crystal, symmetry, system, method, remark, result
Br10 O1 Ta2 Te4, "P-1, No. 2", -, ML-r²SCAN+rVV10, -, hole mass 2.60 m_e
Cu3InSe4, I-42m, (101) surface, ML-r2SCAN, -, work function 5.55 eV
antimony(III) oxide (Sb2O3), "Pccn, No. 56", Sn atom occupying a Sb lattice site (Sn_Sb), ML-r²SCAN with HSE06 band edges, further charges may be stable, transition level above valence band (0/-1) 0.86 eV
a-SiO2-P2O5-CaO-La2O3 (molar ratio 51.9:16.5:21.5:10.1), -, -, ML-r²SCAN+rVV10, a learned potential made the glass, Young's modulus 62 GPa
monolayer PtSe2 in contact with As(01-12), -, -, ML-r²SCAN+rVV10, -, unrelaxed work of separation 0.37 J/m²
bilayer Mg2Tb2Te5, -, -, ML-r²SCAN+rVV10, this method failed a lab check, work of separation 0.277 J/m²
calcium bismuthide (Ca3Bi2), "P-3m1, No. 164", "(0001) slab, from the bulk band edges", ML-HSE06, -, ionization energy 2.96 eV
Au3 Ca1 Sn2, "C2/m, No. 12", (101) slab, ML-r2SCAN, -, surface energy 0.62 J/m²
ScPdCd, P-62m, -, ML-r2SCAN, -, estimated band gap 0.00 eV
SrGeO3/CaHf0.5Sn0.5O3 interface (substrate: NdScO3(001)), -, -, an ML model of a dielectric-dependent hybrid with spin–orbit coupling, this method failed a lab check, hole barrier from the first layer into the second 0.77 eV
TiAl3 deposited on O-terminated diamond(110), -, -, ML-r2SCAN, -, interface energy -3.89 J/m²
film of K(110) on NiGe(111) (MnP type), -, -, ML-r²SCAN+rVV10, this method failed a lab check, work of separation 1.22 J/m²
amorphous Al54Y46 oxynitride with 48% N, -, -, ML-r²SCAN with HSE06's shift, a learned potential made the glass; this method failed a lab check, estimated Tauc gap 3.75 eV
Ag1 Ba2 Se4 Y1, "P2/m, No. 10", -, ML-r²SCAN+rVV10, -, electron effective mass 0.48 electron masses
Ga7 In7 Sb1 Sn1, "P63mc, No. 186", -, ML-PBEsol, -, formation energy 0.04 eV per atom
Ti2PdAu, P4/mmm, -, ML-r2SCAN, -, shear modulus 62 GPa
Ir2 Si2 Sr1, "P21/c, No. 14", "Ir_Si–Si_Ir double antisite, charge: 0", ML-r2SCAN, -, energy to exchange two nearby atoms 3.64 eV
Cu1 La3 Se7 Sn1, "P63, No. 173", "F atom occupying a Se lattice site (F_Se), in the growth environment that most promotes this defect", ML-r²SCAN+rVV10 with HSE06 band edges, further charges may be stable, formation energy with Fermi level in mid gap 1.52 eV
BaHo2O4, Pnma, -, ML-r2SCAN, -, mean lattice thermal conductivity with one isotope of each element at 300 K by the Boltzmann equation in r2SCAN 6.1 W/(m K)
Be1 S4 Zn3, "R3m, No. 160", "F atom occupying a S lattice site (F_S), in the growth environment that most promotes this defect", ML-r²SCAN+rVV10 with HSE06 band edges, further charges may be stable, formation energy with Fermi level in mid gap 1.79 eV
InP/Hg0.1875Zn0.375Mg0.4375S0.4375Se0.5625 interface (substrate: GaAs0.75Sb0.25(110)), -, -, ML-HSE06 with spin–orbit coupling, this method failed a lab check, hole barrier from the first layer into the second 0.93 eV
a-ZrO2-Sc2O3 (molar ratio 78:22), -, -, ML-r²SCAN+rVV10, a learned potential made the glass, Young's modulus 141 GPa
a-CaO-HfO2-Sc2O3 (molar ratio 42.4:40:17.6), -, -, ML-r2SCAN, a learned potential made the glass, static dielectric constant 17.1
Ba2 Rb3 S6 U1, "C2/m, No. 12", -, ML-r²SCAN+rVV10, -, electron effective mass 8.2 electron masses